Estimates only: a machine-learned model predicted what each named method would give, and no value below is a calculation or measurement. Some random noise has been added.

The estimated r²SCAN+rVV10 separation energy per unit area (after relaxation, impurity kept on the side that minimizes the energy) for Al(111) in contact with SrF2(110) across an interface containing 9.9e14 atoms/cm² of B (remark: this method failed a lab check: a work of adhesion's change between two substrates) is 0.65 J/m2.
In the case of K(110) on Ti-ended Ti2AlN(0001) with 7.8 atoms/nm² of Cl where the two meet (remark: not checked against measurements), the relaxed interfacial work of separation from estimated DFT (r2SCAN) is 0.4 J/m2.
The relaxed separation energy per unit area that estimated r²SCAN+rVV10 assigns to Pd(111) in contact with CaO(110) across an interface containing S at 0.80 monolayer coverage (remark: this method failed a lab check: a work of adhesion's change between two substrates) is 1.25 J/m2.
Method: estimated r²SCAN+rVV10; property: relaxed work of separation; structure: the Au(111)/Ti-ended Ti2SC(0001) stack with Zr at a coverage of 1/3 ML between the layers (remark: this method has passed no lab check, and failed one on pairs that react); value: 4.26 J/m2.
The table lists the estimated DFT (r2SCAN) impurity-modified work of separation for Ag(111)/Ni2Si(210) with 12.9 atoms of N per square nanometre between film and substrate (remark: not checked against measurements) as 0.61 J/m2.
The relaxed work of separation (cost per unit area of detaching the film, with the impurity on the more favourable face) that estimated r²SCAN+rVV10 assigns to In(101) bonded to YF3(111) with Zr at an areal density of 5.9 nm^-2 in between (remark: this method failed a lab check: a work of adhesion's change between two substrates) is 0.7 J/m2.
Going by estimated DFT (r2SCAN), the separation energy per unit area (after relaxation, impurity kept on the side that minimizes the energy) for the TiAl(101)/YF3(010) junction incorporating 5.4 N atoms per square nanometre (remark: not checked against measurements) should be 0.9 J/m2.
